Approximate values: calculated results with some random noise added.

What does approximate hybrid DFT (HSE06) give for the energy to move the impurity from the Si0.25Ge0.75 interior to the germanium interior of Se in place of Ge or Si at the interface of Ge on Si0.25Ge0.75(001) (1.59×10¹⁴ per cm²) (remark: the alloy is an ordered stand-in)? about 0.02 eV.
Density functional theory with approximate r2SCAN+rVV10 with HSE06 band edges puts the p-SBH for 1L α-In2Se3 (tetrahedral In down) in contact with Au(100) (remark: this method failed a lab check: a barrier's change between two contacts, against spectra) at about 1.58 eV.
The predicted ΔEc (barrier for electrons) for Hf0.8Al0.2O1.63N0.18/4H-SiC (remark: a learned potential made the glass; this method failed a lab check: barrier for electrons), using approximate r2SCAN with hybrid band edges, is 0.60 eV.
For a Σ5(210) grain boundary in Cu with O in hole 1, the grain boundary segregation energy per defect at the approximate DFT (r2SCAN) level of theory is -0.93 eV.
Checked the approximate hybrid DFT (HSE06) energy of segregation to the interface from within GaN for the AlN/GaN(0001) heterojunction with an interfacial Cu interstitial (2.85×10¹⁴ per cm²) and got about 0.18 eV.
We consider Al on Si's site in β-Si3N4 (P63/m), for which the approximate hybrid DFT (HSE06) (0/-) thermodynamic transition level above the valence band edge is about 1.26 eV.
If you need the single-vacancy formation energy for diffusion of the Si_{Mo}-V_{Mo} complex in Mo, approximate DFT (r2SCAN) gives 2.96 eV.
For the Ev(InAs0.5625P0.4375) - Ev(In0.875Al0.125As0.4375P0.5625) of the InAsP (P content 43.75%)/In0.875Al0.125As0.4375P0.5625 heterojunction, (001) orientation, at the in-plane lattice constant of InAs0.5625P0.4375, approximate HSE06 with spin–orbit coupling yields about 0.31 eV.
